Compound	Symmetry	Case	Functional	Remark	Result
Zn$_{0.1875}$Mg$_{0.8125}$S$_{0.5625}$Se$_{0.4375}$–GaAs heterointerface, pseudomorphic on ZnSe(001)	-	-	ML-HSE06 + spin-orbit coupling	this method failed a lab check	conduction band offset E$_c$(GaAs) − E$_c$(Zn$_{0.1875}$Mg$_{0.8125}$S$_{0.5625}$Se$_{0.4375}$) -0.4 eV
non-crystalline Si$_{26.1}$Y$_6$Al$_{5.2}$O$_{50.2}$N$_{12.5}$	-	-	ML-r2SCAN+rVV10	a learned potential made the glass	ρ 3.1 g/cc
LiSn$_4$SbTe$_6$	C2/m	-	ML-r2SCAN+rVV10	-	rigidity modulus 26 GPa
Sr$_2$NbCu$_3$Sb$_4$ (strontium niobium copper antimonide)	P$\bar{4}$m2	-	ML-r2SCAN	-	plasma frequency 3.7 eV
AgInS$_2$ (101)/orthorhombic BaTiO$_3$ (100) heterostructure, coincidence cell 2	-	-	ML-r2SCAN+rVV10 with HSE06 band edges	-	valence band offset E$_v$(AgInS$_2$) − E$_v$(BaTiO$_3$) 2.2 eV
NiNb$_2$Te$_2$O$_{10}$	P$\bar{1}$	-	ML-r2SCAN+U and HSE06	-	static k value 26
non-crystalline Sn$_{20.3}$Ga$_{7.1}$In$_{6.8}$Si$_{1.4}$O$_{64.3}$	-	-	ML-r2SCAN+rVV10	a learned potential made the glass	ρ 6.3 g/cc
I-42m Cu2WS4(001) on Pnma Sb2Se3(100)	-	-	ML-r2SCAN+rVV10	this method failed a lab check	W$_{sep}$ 0.2 J m⁻²
Cmc21 MoP2(010) on R-3m Ba3V2O8(01-15)	-	-	ML-r2SCAN+rVV10 with HSE06 band edges	this method failed a lab check	electron barrier height 1.4 eV
Bi2 Ir1	Fm-3m, #225	point defect Va_{Bi} (q = 0), Bi-rich	ML-r2SCAN	-	defect formation energy 1.4 eV
Sr$_5$Ge$_3$/GaN (000$\bar{1}$) Schottky junction	-	-	ML-r2SCAN with HSE06 band edges	this method failed a lab check	electron barrier height 1.7 eV
Y2MnSbO7	Imma	-	ML-HSE06	-	high-frequency dielectric constant 4.2
monolayer PbI$_2$ supported on Ca$_2$N	-	-	ML-r2SCAN+rVV10	-	rigid work of separation 2.6 J m⁻²
WSi$_2$ (110) on a Mg$_2$NF (001) substrate	-	-	ML-r2SCAN+rVV10	this method failed a lab check	W$_{sep}$ 1.4 J m⁻²
monolayer GaS supported on Pt (111)	-	-	ML-r2SCAN+rVV10	-	rigid work of separation 0.8 J m⁻²
CaF$_2$ (110)/Bi$_2$O$_2$Te (103) heterostructure	-	-	ML-r2SCAN+rVV10 with HSE06 band edges	-	valence band offset E$_v$(CaF$_2$) − E$_v$(Bi$_2$O$_2$Te) -5.1 eV
LaAl$_{0.25}$Y$_{0.75}$O$_3$–SrZrO$_3$ heterointerface, pseudomorphic on KNbO$_3$(001)	-	-	an ML model of a dielectric-dependent hybrid + spin-orbit coupling	this method failed a lab check	conduction band offset E$_c$(SrZrO$_3$) − E$_c$(LaAl$_{0.25}$Y$_{0.75}$O$_3$) -1.4 eV
Ni2CuAl2	P4/mbm	-	ML-r2SCAN	-	ΔE$_f$ -0.4 eV/atom
Ca6AuN5	P63/mcm	N vacancy, in the growth that favours it most	ML-r2SCAN with HSE06 band edges	further charges may be stable	defect formation enthalpy with the Fermi energy at midgap 0.3 eV
RbAg2FeV2O8	P-3	(0001) surface, from the bulk band edges	ML-r2SCAN+U	-	IP 5.2 eV
MoRh$_3$/AlN (0001) Schottky junction	-	-	ML-r2SCAN	-	interfacial energy γ 2.3 J m⁻²
La$_2$W$_3$O$_{12}$ (lanthanum tungsten oxide)	C2/c	-	ML-r2SCAN	-	r2SCAN electronic dielectric constant 3.7
Rh (111) on top of rock salt-type TaN (001)	-	-	ML-r2SCAN+rVV10	this method failed a lab check	W$_{sep}$ 4.3 J m⁻²
Mn$_2$In$_3$Ir intermetallic	P4/nmm	-	ML-r2SCAN	-	ΔE$_f$ -0.1 eV/atom
TeMnGe	Imma	neutral manganese vacancy defect (VMn), Mn-rich conditions	ML-r2SCAN	-	defect formation energy 0.9 eV
Y2In on GaN(0001)	-	-	ML-r2SCAN with HSE06 band edges	this method failed a lab check	electron barrier height 0.9 eV
Pb$_3$Sb$_2$O$_6$(01$\bar{1}$) surface	P$\bar{1}$	-	ML-r2SCAN	-	surface energy γ 0.2 J m⁻²
MoZn	C2/m	-	ML-r2SCAN	-	plasma frequency 4.4 eV
NaErF$_4$ (sodium erbium fluoride)	P3	-	ML-r2SCAN	-	effective mass of holes 11 m₀
CrPb on amorphous Al2O3	-	-	ML-r2SCAN	a learned potential made the glass	unrelaxed work of adhesion 0.2 J m⁻²
La$_3$Ni$_2$PtAl$_3$ intermetallic	P$\bar{6}$2m	(11$\bar{2}$0) surface	ML-r2SCAN	-	adsorption energy E$_{ads}$ of H at the r2SCAN level -0.8 eV
ScTi$_2$VO$_6$ (scandium titanium vanadium oxide)	Amm2	-	ML-r2SCAN+U	-	effective mass of holes 5 m₀